# Neural-network predictions for possibly hypothetical materials (not first-principles results)

Q: What does ML-r²SCAN give for NaSr5La5Al3Ga4 (R-3m)?
A: The plasmonic quality −ε1/ε2 at 633 nm is 0.12.

Task: estimate the ML-r²SCAN result for Sn$_{2}$Pd$_{3}$S$_{2}$ (I2$_{1}$3).
Answer: plasmonic quality −ε1/ε2 at 633 nm 0.10